glassy GeO$_2$-Li$_2$O-CaO (molar ratio 47.9:19.8:32.3) / ML-r²SCAN+rVV10 (remark: a learned potential made the glass) / gravimetric density: 3.66 g/cm^3